# Learned estimates of DFT results for real and hypothetical materials (not simulated directly)

With ML-r²SCAN, we obtain for F and O on each other's sites in Sn3(AsO4)F3 (R3) (charge: 0) an energy to exchange two nearby atoms of 1.20 eV.
With ML-r²SCAN, we obtain for monoclinic TiMn7Ga24 (Cm, monoclinic) a formation energy of -0.11 eV/atom.
With ML-r²SCAN+rVV10, we obtain for In(101) on La2SiO5(100) (X1 oxyorthosilicate structure) (remark: this method failed a lab check) a work of separation of 0.76 J/m².
With ML-r²SCANh, we obtain for tetragonal In2Ga3As5 (I-4m2, tetragonal) a static dielectric constant of 14.0.